Estimates from a network trained on simulations for real and hypothetical materials.

Crystal	Theory	Remark	n-type Schottky barrier height [eV]
tetragonal Hf5Te4(110)/β-BeO2H2(011) stack	ML-r2SCAN+rVV10 with HSE06 band edges	this method failed a lab check	1.75
Pm-3m MgAg(100) on P3121 BiPO4(10-10)	ML-r2SCAN+rVV10 with HSE06 band edges	this method failed a lab check	1.40
3C-Ag(100)/tetragonal PtS(101) stack	ML-r2SCAN+rVV10 with HSE06 band edges	this method failed a lab check	0.77
hcp Er(0001)/hexagonal AlN(11-20) stack, fit 4	ML-r2SCAN+rVV10 with HSE06 band edges	this method failed a lab check; 4f levels left out	2.41
fcc Cu(100)/tetragonal LuPO4(110) stack	ML-r2SCAN+rVV10 with HSE06 band edges	this method failed a lab check	3.25
orthorhombic Ni2Si(001)/bixbyite Lu2O3(110) stack	ML-r2SCAN+rVV10 with HSE06 band edges	this method failed a lab check	1.90
hexagonal Ti(0001)/tetragonal Ba2HfS4(001) stack	ML-r2SCAN+rVV10 with HSE06 band edges	this method failed a lab check	-1.04
face-centered cubic Al(110)/rhombohedral Ba2NF(0001) stack	ML-r2SCAN+rVV10 with HSE06 band edges	this method failed a lab check	1.03
cubic TiN(100)/cubic MgAl2O4(110) stack	ML-r2SCAN+rVV10 with HSE06 band edges	this method failed a lab check	2.64
tetragonal WSi2(110)/stannite-type Cu2CdGeTe4(001) stack	ML-r2SCAN+rVV10 with HSE06 band edges	this method failed a lab check	0.17
cubic ScSb(100)/orthorhombic Ba2ZnBi2(010) stack	ML-r2SCAN+rVV10 with HSE06 band edges	this method failed a lab check	0.34
Pm-3m ScPt(110) on I41/a CaWO4(101), fit 4	ML-r2SCAN+rVV10 with HSE06 band edges	this method failed a lab check	0.71
trigonal Sb2Te(0001)/tetragonal InGaAs2(100) [zincblende (110)] stack, fit 2	ML-r2SCAN+rVV10 with HSE06 band edges	this method failed a lab check	0.20
monoclinic MoO2(010)/NaCl-type NaI(100) stack	ML-r2SCAN+rVV10 with HSE06 band edges	this method failed a lab check	3.45
Fm-3m Co2MnGe(100) on Fm-3m CaO(100)	ML-r2SCAN+rVV10 with HSE06 band edges	this method failed a lab check	1.78
trigonal Sc2C(0001)/tetragonal CdZnTe2(112) [zincblende (110)] stack	ML-r2SCAN+rVV10 with HSE06 band edges	this method failed a lab check	0.16